Estimates from a network trained on simulations for materials that may not exist.

Zr8Fe7CoRu10 in Ibam, orthorhombic
functional: ML-r²SCAN
B0: 191 GPa